Surrogate-model predictions for real and hypothetical materials (not first-principles results)

| Formula | Space group | Functional | Result |
|---|---|---|---|
| Ag2Ni3Sc2Ba3Se10 | No. 148 | ML-r²SCAN | highest polar longitudinal frequency 279 cm-1 |
| CuV4InS8 (copper vanadium indium sulfide) | No. 216 | ML-r²SCAN | hole Frohlich coupling 0.56 |